1. amorphous Te-Ge-Sb (19 at.% Ge and 11 at.% Sb, balance Te): ML-r2SCAN+rVV10 (remark: a learned potential made the glass) Young's modulus (Y) 21 GPa
2. Immm V3B4(001) on Cmce LaOS(201): ML-r2SCAN+rVV10 (remark: this method failed a lab check) work of separation 2.7 J m-2
3. HfB2O5 in P21/c: ML-B3LYP clamped-ion dielectric permittivity ε(∞) 3.6
4. Al7Ga5SnAu2(001) surface in No. 12: ML-r2SCAN work function 4.4 eV
5. PbHfO3/SrZr0.5Ge0.5O3 on SrSnO3(001): an ML model of a dielectric-dependent hybrid + SOC (remark: this method failed a lab check) valence band discontinuity ΔEv (positive if higher in the first layer) 1.2 eV
6. monolayer h-BN on Ti(11-20): ML-r2SCAN+rVV10 energy per unit area to separate the interface into unrelaxed slabs 1.4 J m-2
7. RbKGeS3 in C2/m: ML-HSE06 with spin-orbit coupling where it matters electron effective mass 1.0 m0
8. TlFeTeSe in No. 25: ML-r2SCAN estimated band gap 0.4 eV
9. NbFe6Zn6 in No. 191, neutral V_Fe center, Fe-rich: ML-r2SCAN formation enthalpy 1.2 eV
10. Na2LiGaAs2 in No. 64, V_As center: ML-r2SCAN+rVV10 with HSE06 band edges (remark: further charges may be stable) trap level Et − Ev (0/-) 1.1 eV
11. Ba7Cr(BO3)6 in No. 148: ML-r2SCAN (remark: without LO-TO splitting) highest phonon wavenumber at q = 0 (without LO–TO splitting) 1256 cm-1
12. VRh3/AlGaN2(10-10) metal-semiconductor junction: ML-r2SCAN with HSE06 band edges (remark: this method failed a lab check) Schottky barrier height for electrons 2.0 eV
13. TaGaN2 in No. 123: ML-r2SCAN bulk resistivity at room temperature 27 uOhm cm
14. HfO2/Si3Ir interface: ML-r2SCAN (remark: a learned potential made the glass) work per unit area to separate the interface without relaxation 2.2 J m-2
15. In4GeS8 in No. 160: ML-r2SCAN (remark: without LO-TO splitting) highest phonon wavenumber at q = 0 (without LO–TO splitting) 367 cm-1
16. PdAuZn2(100) surface in No. 51: ML-PBEsol γ_surf 1.2 J m-2